According to an ML model of the study of adsorption in HSE06+D4 (starting from r2SCAN's structures), a tetragonal AgMg(0 0 1) slab (P4/nmm, tetragonal) has an adsorption energy E_ads of NH3 calculated using HSE06 with the D4 dispersion correction of -0.74 eV.